Properties predicted by machine learning for real and hypothetical materials (not calculations).

ML-r2SCAN+rVV10 predicts that monolayer GaTe on Zn(0001) has an unrelaxed work of separation W_sep of 0.4 J/m^2.
ML-DFT-r2SCAN gives BaRe2Os2B4 in P-4, #81 a plasma frequency ω_p of 2.2 eV.
ML-DFT-r2SCAN gives AlScZrON glass (28.4 at.% Al, 10.2 at.% Sc, 3.8 at.% Zr, 42.1 at.% O and 15.6 at.% N) (remark: a learned potential made the glass) a low-frequency dielectric constant of 13.
ML-r2SCAN+rVV10 gives aluminum titanium oxide glass (Al0.89Ti0.11O1.555) (remark: a learned potential made the glass) a density ρ of 3.3 g/cm³.
ML-DFT-r2SCAN gives PbYTaON glass (15.6 at.% Pb, 14.8 at.% Y, 9.6 at.% Ta, 57.1 at.% O and 3 at.% N) (remark: a learned potential made the glass) a low-frequency dielectric constant of 21.
ML-DFT-PBEsol gives a (110) slab of CaLaTl2 in Fm-3m, #225 a work function Φ of 3.3 eV.
ML-r2SCAN with HSE06 band edges predicts that the VPd3/CdTe(001) interface (remark: this method failed a lab check) has an n-type barrier height of 0.5 eV.
ML-DFT-r2SCAN predicts that AlBN2 in Cmc21, #36 has an E_form of -1.2 eV per atom.
ML-r2SCAN+rVV10 predicts that CsIn5TeS7 in C2/m, #12 has a predicted band gap of 1.4 eV.
ML-HSE06 with spin–orbit coupling predicts that GaAs0.3125Sb0.6875/Al0.75Ga0.25As on InAs(001) (remark: this method failed a lab check) has a conduction band offset ΔE_c (positive if lower in GaAs0.3125Sb0.6875) of 0.2 eV.
ML-r2SCAN+rVV10 with HSE06 band edges predicts that a film of tetragonal Ba2ZnN2(001) on hexagonal ZnO(0001)A has a valence band offset ΔE_v (positive if lower in ZnO) of 1.8 eV.
ML-r2SCAN with HSE06 band edges predicts that the NbB2/AlGaN2(000-1) interface (remark: this method failed a lab check) has an n-type barrier height of 1.9 eV.
ML-DFT-r2SCAN predicts that amorphous Si52Mg40Sr8 oxide (remark: a learned potential made the glass) has a formation energy E_f of -3.0 eV per atom.
ML-DFT-HSE06 gives Cu2HfS3 in C2/m, #12 a static relative permittivity of 13.
ML-DFT-HSE06 predicts that FrFeC2 in Fd-3m, #227 has a predicted band gap of 0.1 eV.
ML-DFT-r2SCAN gives Ge2Cu3V6 in P-62m, #189 a plasma frequency ω_p of 1.9 eV.
ML-r2SCAN+rVV10 gives monolayer MoSe2/NbC(100) an unrelaxed work of separation W_sep of 0.7 J/m^2.
an ML model of the study of a defect (r2SCAN, against HSE06's band edges) gives interstitial Rh in CaPbMgWO6 in P21 (remark: further charges may be stable) an E_form (mid-gap Fermi level, growth conditions favoring the defect) of 3.9 eV.
ML-DFT-HSE06 gives Nb on Mo's site in SmMoO4Br in P-1 (remark: further charges may be stable; 4f levels left out) a trap level E_t − E_v (+1/0) of 0.4 eV.
ML-DFT-r2SCAN gives Hf-La-Zr-O-N glass (cation ratio Hf:La:Zr = 45:44:11, N/(N+O) = 0.26) (remark: a learned potential made the glass) a low-frequency dielectric constant of 24.
ML-r2SCAN+rVV10 with HSE06 band edges gives cubic ScAl3(111) on α-CaF2(111), coincidence cell 3 (remark: this method failed a lab check) an n-type barrier height of 2.8 eV.
ML-r2SCAN+rVV10 with HSE06 band edges gives the point defect N_Te in MoTe2 (molybdenum(IV) telluride) in R3m, #160 (remark: further charges may be stable) a trap level E_t − E_v (0/−1) of 0.4 eV.
an ML model of the study of a defect (r2SCAN, against HSE06's band edges) gives the point defect C_O in ThHfO4 in P2/c, #13 (remark: further charges may be stable) an E_form (mid-gap Fermi level, growth conditions favoring the defect) of 3.5 eV.
ML-DFT-r2SCAN gives HfZrIrCu in F-43m an E_form of -0.6 eV per atom.